Estimates from a network trained on simulations for real and hypothetical materials (not simulated directly):

ML-r2SCAN with HSE06 band edges gives the Ta₅B₆–F-terminated diamond(001) interface (remark: this method failed a lab check) an electron Schottky barrier of 1.21 eV.